Within ML-r2SCAN meta-GGA, rhombohedral Ca3Ga2Pt7 (R-3m, #166) is found to have a shear modulus G of 61 GPa. Within ML-r²SCAN with HSE06 band edges, the point defect As_S in orthorhombic Li3PS4 (Pmn2_1, #31) (remark: further charges may be stable) is found to have a (0/-) level relative to the valence band maximum of 2.18 eV.